Compound  Symmetry  Functional  Remark  Result
Ta6Nb7Fe16Pt4  Immm  ML-r2SCAN  -  estimated VBM–CBM gap 0.00 eV
Cu(110)/single-layer GaS contact  -  ML-r2SCAN+rVV10  -  unrelaxed separation energy per unit area 0.75 J m-2
film of CuAu-I-type MnPt(110) on cubic FeSi(110), coincidence cell 3  -  ML-r2SCAN+rVV10 with HSE06 band edges  this method failed a lab check  electron Schottky barrier 0.84 eV
SrZrO3/SrSnO3 on SrZrO3(001)  -  an ML model of a dielectric-dependent hybrid + SOC  this method failed a lab check  conduction-band offset (second layer minus the first layer) -2.00 eV